# Approximate values from a learned model for materials that may not exist

Calculations on amorphous Si71Mg19Al10 oxide with ML-r2SCAN+rVV10 (remark: a learned potential made the glass) yield a Young's modulus E of 77 GPa.